{"formula": "VRh on Cd2SeTe(001)", "xc": "ML-r2SCAN", "specific interfacial energy [J/m^2]": 0.70}
{"formula": "AuZn/β-Ga₂O₃(100) Schottky contact", "xc": "ML-r2SCAN", "specific interfacial energy [J/m^2]": 0.90}
{"formula": "PdGe/O-terminated diamond(110) Schottky contact", "xc": "ML-r2SCAN", "specific interfacial energy [J/m^2]": 1.29}
{"formula": "CuAl2 on GaN(000-1)", "xc": "ML-r2SCAN", "specific interfacial energy [J/m^2]": -0.55}
{"formula": "VB2 on CdZnTe2(001)", "xc": "ML-r2SCAN", "specific interfacial energy [J/m^2]": 1.76}
{"formula": "Au₅Sn/BP(110) Schottky contact", "xc": "ML-r2SCAN", "specific interfacial energy [J/m^2]": 1.31}
{"formula": "PtCoO₂/4H-SiC(000-1) Schottky contact", "xc": "ML-r2SCAN", "specific interfacial energy [J/m^2]": -3.69}
{"formula": "WIr₃/InAlAs₂(001) Schottky contact", "xc": "ML-r2SCAN", "specific interfacial energy [J/m^2]": 1.30}